Estimated by a model fitted to DFT

| formula | symmetry | case | theory | migration barrier [eV] |
|---|---|---|---|---|
| bixbyite indium oxide | Ia-3 | gallium hopping between interstitial positions, charge state +3 | surrogate r²SCAN | 1.01 |
| zircon-type hafnium silicate | I4_1/amd | rhenium hopping between interstitial positions, charge state +3 | ML-r²SCAN | 1.15 |
| ZrO2 | P21/c | Sb migration by the interstitial mechanism, monoclinic, charge +3 | ML-HSE06 | 2.32 |
| zinc-blende ZnS | F-43m | vacancy-mediated silicon diffusion on the zinc sublattice, charge state 0 | estimated r²SCAN | 2.09 |
| MgO | Fm-3m | Br migration by the vacancy mechanism, rock-salt, on O's site, paired with a vacancy of O, charge +3 | ML-predicted r²SCAN | 2.7 |
| bixbyite yttrium oxide | Ia-3 | sulfur hopping between interstitial positions, charge state -2 | ML-r²SCAN | 1.73 |
| germanium | - | ruthenium hopping between interstitial positions, charge state 0 | ML-predicted r²SCAN | 0.78 |
| Cu2O | Pn-3m | Fe migration by the interstitial mechanism, cuprite, charge +2 | ML-predicted r²SCAN | 0.65 |
| gallium arsenide | - | vacancy-mediated iron diffusion on the gallium sublattice, charge state -5 | surrogate r²SCAN | 1.86 |
| cadmium telluride | - | titanium hopping between interstitial positions, charge state +4 | estimated HSE06 | 1.37 |
| α-quartz germanium dioxide | P3_121 | nitrogen hopping between interstitial positions, charge state +1 | ML-estimated r²SCAN | 1.34 |
| tungsten | - | vacancy-mediated boron diffusion on the tungsten sublattice | ML-estimated r²SCAN | 1.83 |
| AlAs | F-43m | Ga migration by the interstitial mechanism, zinc-blende, charge +3 | surrogate r²SCAN | 1.22 |
| wurtzite beryllium oxide | P6_3mc | molybdenum hopping between interstitial positions, charge state +1 | ML-HSE06 | 1.91 |
| titanium nitride | - | vacancy-mediated bismuth diffusion on the titanium sublattice | ML-estimated r²SCAN | 4.11 |
| θ-alumina | C2/m | cobalt hopping between interstitial positions, charge state +2 | ML-r²SCAN | 0.47 |
| ordered crystalline IGZO | P2/m | vanadium hopping between interstitial positions, charge state +3 | estimated HSE06 | 1.19 |
| zinc-blende boron nitride | F-43m | vacancy-mediated cadmium diffusion on the boron sublattice, charge state -4 | estimated r²SCAN | 3.33 |
| gallium antimonide | - | lanthanum hopping between interstitial positions, charge state +3 | surrogate r²SCAN | 1.49 |
| garnet YAG | Ia-3d | zirconium hopping between interstitial positions, charge state +4 | estimated r²SCAN | 1.73 |
| 4H-silicon carbide | P6_3mc | arsenic hopping between interstitial positions, charge state 0 | surrogate r²SCAN | 1.76 |
| tetragonal tin monoxide | P4/nmm | scandium hopping between interstitial positions, charge state +3 | estimated r²SCAN | 0.89 |
| rutile tin dioxide | P4_2/mnm | vacancy-mediated iron diffusion on the tin sublattice, charge state 0 | ML-r²SCAN | 3.4 |
| zinc telluride | - | hydrogen hopping between interstitial positions, charge state +1 | estimated r²SCAN | 0.53 |
| rock-salt zirconium nitride | Fm-3m | vacancy-mediated boron diffusion on the nitrogen sublattice | ML-r²SCAN | 4 |
| SrTiO3 | I4/mcm | As migration by the interstitial mechanism, tetragonal, charge +5 | ML-r²SCAN | 1.81 |
| aluminum nitride | - | vanadium hopping between interstitial positions, charge state +3 | ML-predicted r²SCAN | 1.95 |
| fluorite-type cobalt disilicide | Fm-3m | vacancy-mediated gold diffusion on the silicon sublattice | ML-predicted r²SCAN | 1.73 |
| orthorhombic disilicon dinitride oxide | Cmc2_1 | titanium hopping between interstitial positions, charge state +3 | surrogate r²SCAN | 0.93 |
| α-quartz silica | P3_221 | zirconium hopping between interstitial positions, charge state 0 | surrogate HSE06 | 1.24 |
| ZnSe | F-43m | Ru migration by the interstitial mechanism, zinc-blende, charge +4 | ML-r²SCAN | 1.49 |
| zinc oxide | - | vacancy-mediated strontium diffusion on the zinc sublattice, charge state -2 | surrogate r²SCAN | 1.47 |